formula, space group, system, theory, result
Cr9CuNi2Se18, #5, -, ML-r2SCAN, unscreened plasma frequency 1.37 eV
HfMgS5Sr2, #36, -, ML-r2SCAN, formation energy -2.06 eV per atom
C14H12CdO7, #167, -, ML-G0W0 with spin-orbit coupling, estimated band gap 5.61 eV
Ni7Ru3Zn3Zr6, #221, "neutral V_Ni, Ni-rich limit", ML-r2SCAN, defect formation energy 0.89 eV